Within ML-DFT-r2SCAN, a-Al18.3Mg9.9Ti7.9Si3.6O60.3 (remark: a learned potential made the glass) is found to have a formation energy of -3.06 eV per atom.
amorphous germanium-silicon-selenium-sulfur (23 at.% Ge, 8 at.% Si, 46 at.% Se and 23 at.% S) was studied in ML-r²SCAN+D3 (remark: a learned potential made the glass), where its formation energy equals -0.26 eV per atom.
amorphous As53Hf47 oxynitride with 28% N was studied in ML-DFT-r2SCAN (remark: a learned potential made the glass), where its formation energy equals -2.03 eV per atom.
Within ML-DFT-r2SCAN, amorphous La59Si41 oxide (remark: a learned potential made the glass) is found to have a formation energy of -3.44 eV per atom.
amorphous Ge38As5Te57 was studied in ML-r²SCAN+D3 (remark: a learned potential made the glass), where its formation energy equals 0.06 eV per atom.
amorphous silicon-antimony-sulfur (6 at.% Si, 6 at.% Sb and 88 at.% S) was studied in ML-r²SCAN+D3 (remark: a learned potential made the glass), where its formation energy equals -0.08 eV per atom.
amorphous Sb oxynitride with 32% N was studied in ML-DFT-r2SCAN (remark: a learned potential made the glass), where its formation energy equals -1.17 eV per atom.
Within ML-DFT-r2SCAN, a-Si25.2Y11.3O55.9N7.6 (remark: a learned potential made the glass) is found to have a formation energy of -2.93 eV per atom.
Within ML-DFT-r2SCAN, a-Si25.3Ta8O59.4N7.3 (remark: a learned potential made the glass) is found to have a formation energy of -2.66 eV per atom.
Within ML-DFT-r2SCAN, a-Si30.8Al3O66.2 (remark: a learned potential made the glass) is found to have a formation energy of -2.92 eV per atom.
amorphous Al59Sb41 oxide was studied in ML-DFT-r2SCAN (remark: a learned potential made the glass), where its formation energy equals -2.52 eV per atom.
Within ML-r²SCAN+D3, amorphous gallium-arsenic-tellurium-selenium (14 at.% Ga, 48 at.% As, 34 at.% Te and 4 at.% Se) (remark: a learned potential made the glass) is found to have a formation energy of -0.03 eV per atom.
Within ML-r²SCAN+D3, amorphous arsenic-antimony-tellurium-selenium (20 at.% As, 5 at.% Sb, 25 at.% Te and 50 at.% Se) (remark: a learned potential made the glass) is found to have a formation energy of 0.02 eV per atom.
amorphous Ta46Si28Mg26 oxynitride with 9% N was studied in ML-DFT-r2SCAN (remark: a learned potential made the glass), where its formation energy equals -2.77 eV per atom.
amorphous gallium-arsenic-antimony-sulfur (9 at.% Ga, 36 at.% As, 8 at.% Sb and 47 at.% S) was studied in ML-r²SCAN+D3 (remark: a learned potential made the glass), where its formation energy equals -0.18 eV per atom.
a-Y19.3Si13.7Ti7.2O37.7N22.1 was studied in ML-DFT-r2SCAN (remark: a learned potential made the glass), where its formation energy equals -2.65 eV per atom.
Within ML-DFT-r2SCAN, amorphous aluminum silicon lanthanum oxide (Si/(Al+Si+La) = 0.4, La/(Al+Si+La) = 0.08) (remark: a learned potential made the glass) is found to have a formation energy of -3.09 eV per atom.
amorphous silicon-arsenic-tellurium-sulfur (23 at.% Si, 18 at.% As, 20 at.% Te and 39 at.% S) was studied in ML-r²SCAN+D3 (remark: a learned potential made the glass), where its formation energy equals -0.30 eV per atom.
Within ML-DFT-r2SCAN, a-Si27.6Ta4.9O67.5 (remark: a learned potential made the glass) is found to have a formation energy of -2.93 eV per atom.
Within ML-r²SCAN+D3, amorphous arsenic-sulfur (16 at.% As and 84 at.% S) (remark: a learned potential made the glass) is found to have a formation energy of 0.02 eV per atom.
amorphous gallium-silicon-selenium (12 at.% Ga, 17 at.% Si and 71 at.% Se) was studied in ML-r²SCAN+D3 (remark: a learned potential made the glass), where its formation energy equals -0.34 eV per atom.
amorphous Si58Ta36Al6 oxide was studied in ML-DFT-r2SCAN (remark: a learned potential made the glass), where its formation energy equals -2.94 eV per atom.
Within ML-r²SCAN+D3, amorphous As35Si12Ga10Te43 (remark: a learned potential made the glass) is found to have a formation energy of 0.00 eV per atom.
Within ML-r²SCAN+D3, amorphous magnesium-arsenic-sulfur (10 at.% Mg, 8 at.% As and 82 at.% S) (remark: a learned potential made the glass) is found to have a formation energy of -0.17 eV per atom.
Within ML-r²SCAN+D3, amorphous silicon-arsenic-antimony-tellurium-selenium (18 at.% Si, 15 at.% As, 5 at.% Sb, 58 at.% Te and 4 at.% Se) (remark: a learned potential made the glass) is found to have a formation energy of 0.03 eV per atom.
Within ML-DFT-r2SCAN, a-Si12.9Al11.9Ta11.1O49.3N14.7 (remark: a learned potential made the glass) is found to have a formation energy of -2.48 eV per atom.
Within ML-r²SCAN+D3, amorphous Ga8Si13Sb9Se70 (remark: a learned potential made the glass) is found to have a formation energy of -0.30 eV per atom.
amorphous Ge16Ga11Se33Te40 was studied in ML-r²SCAN+D3 (remark: a learned potential made the glass), where its formation energy equals -0.14 eV per atom.
Within ML-r²SCAN+D3, amorphous germanium-arsenic-tellurium-sulfur (20 at.% Ge, 8 at.% As, 46 at.% Te and 26 at.% S) (remark: a learned potential made the glass) is found to have a formation energy of -0.03 eV per atom.
amorphous Sb61Al22La17 oxide was studied in ML-DFT-r2SCAN (remark: a learned potential made the glass), where its formation energy equals -2.36 eV per atom.
amorphous silicon-arsenic-selenium (20 at.% Si, 27 at.% As and 53 at.% Se) was studied in ML-r²SCAN+D3 (remark: a learned potential made the glass), where its formation energy equals -0.20 eV per atom.
Within ML-r²SCAN+D3, amorphous As78Se18Te4 (remark: a learned potential made the glass) is found to have a formation energy of 0.08 eV per atom.